* non-crystalline Zr0.49Ti0.36Te0.15O2: ML-r²SCAN+rVV10 (remark: a learned potential made the glass) modulus of elasticity 110 GPa
* amorphous Zn76P24 oxide: ML-r²SCAN+rVV10 (remark: a learned potential made the glass) modulus of elasticity 77 GPa
* non-crystalline Si0.48La0.47Ti0.05O1.765: ML-r²SCAN+rVV10 (remark: a learned potential made the glass) modulus of elasticity 76 GPa
* amorphous Si71Y20P9 oxide: ML-r²SCAN+rVV10 (remark: a learned potential made the glass) modulus of elasticity 69 GPa
* non-crystalline Nb0.56Ta0.44O2.5: ML-r²SCAN+rVV10 (remark: a learned potential made the glass) modulus of elasticity 74 GPa
* amorphous Si56Ca39Mo5 oxynitride with 50% N: ML-r²SCAN+rVV10 (remark: a learned potential made the glass) modulus of elasticity 112 GPa
* non-crystalline Hf0.8Ti0.11B0.09O1.955: ML-r²SCAN+rVV10 (remark: a learned potential made the glass) modulus of elasticity 140 GPa
* amorphous Ti68Y32 oxide: ML-r²SCAN+rVV10 (remark: a learned potential made the glass) modulus of elasticity 122 GPa
* a-Co0.77Mo0.08B0.15: ML-r2SCAN (remark: a learned potential made the glass; the modulus is about 15% above a fully relaxed glass's) modulus of elasticity 173 GPa
* non-crystalline Fe0.42C0.44Se0.14 (mass density 2.590 g cm⁻³): ML-r²SCAN+rVV10 (remark: a learned potential made the glass) modulus of elasticity 191 GPa
* non-crystalline SiSrOxNy (Si:Sr = 95:5, O:N = 72:28): ML-r²SCAN+rVV10 (remark: a learned potential made the glass) modulus of elasticity 106 GPa
* non-crystalline Ca0.6Ti0.27Al0.13O1.335: ML-r²SCAN+rVV10 (remark: a learned potential made the glass) modulus of elasticity 83 GPa
* amorphous Si61Pb25B9La5 oxide: ML-r²SCAN+rVV10 (remark: a learned potential made the glass) modulus of elasticity 46.4 GPa
* non-crystalline C-H (11 at.% H, balance C, mass density 2.772 g cm⁻³): ML-r²SCAN+rVV10 (remark: a learned potential made the glass) modulus of elasticity 536 GPa
* non-crystalline C-H-Si (36 at.% H and 7 at.% Si, balance C, mass density 1.890 g cm⁻³): ML-r²SCAN+rVV10 (remark: a learned potential made the glass) modulus of elasticity 111 GPa
* non-crystalline Sb0.13Te0.41Se0.46: ML-r²SCAN+rVV10 (remark: a learned potential made the glass) modulus of elasticity 18.1 GPa
* a-Ni0.54Y0.4P0.06: ML-r2SCAN (remark: a learned potential made the glass; the modulus is about 15% above a fully relaxed glass's) modulus of elasticity 65 GPa
* non-crystalline Zr0.39Hf0.33Ti0.18La0.1O1.95: ML-r²SCAN+rVV10 (remark: a learned potential made the glass) modulus of elasticity 130 GPa
* non-crystalline In0.13Ga0.13Ge0.22Te0.52: ML-r²SCAN+rVV10 (remark: a learned potential made the glass) modulus of elasticity 30.3 GPa
* amorphous B71N29 at 2.123 g/cm³: ML-r²SCAN+rVV10 (remark: a learned potential made the glass) modulus of elasticity 223 GPa
* amorphous In43Sn33Ga24 oxide: ML-r²SCAN+rVV10 (remark: a learned potential made the glass) modulus of elasticity 117 GPa
* non-crystalline Ga0.09Si0.29Te0.62: ML-r²SCAN+rVV10 (remark: a learned potential made the glass) modulus of elasticity 19.9 GPa
* non-crystalline Si0.77B0.14Mg0.09O1.84: ML-r²SCAN+rVV10 (remark: a learned potential made the glass) modulus of elasticity 61 GPa
* a-Mo0.68Al0.14Ni0.13Zr0.05: ML-r2SCAN (remark: a learned potential made the glass; the modulus is about 15% above a fully relaxed glass's) modulus of elasticity 158 GPa
* non-crystalline Si0.76Al0.17Ga0.07O1.88: ML-r²SCAN+rVV10 (remark: a learned potential made the glass) modulus of elasticity 71 GPa
* amorphous Zr49Hf20H20N11 at 2.634 g/cm³: ML-r²SCAN+rVV10 (remark: a learned potential made the glass) modulus of elasticity 128 GPa
* non-crystalline Si0.89As0.11: ML-r²SCAN+rVV10 (remark: a learned potential made the glass) modulus of elasticity 92 GPa
* amorphous Si14S53Te33: ML-r²SCAN+rVV10 (remark: a learned potential made the glass) modulus of elasticity 15.1 GPa
* non-crystalline LaHfOxNy (La:Hf = 91:9, O:N = 95:5): ML-r²SCAN+rVV10 (remark: a learned potential made the glass) modulus of elasticity 80 GPa
* non-crystalline Hf0.55Zr0.35Si0.1O2: ML-r²SCAN+rVV10 (remark: a learned potential made the glass) modulus of elasticity 137 GPa
* amorphous W54Mo46 oxide: ML-r²SCAN+rVV10 (remark: a learned potential made the glass) modulus of elasticity 37.1 GPa
* non-crystalline Zn0.83In0.09Si0.08O1.125: ML-r²SCAN+rVV10 (remark: a learned potential made the glass) modulus of elasticity 91 GPa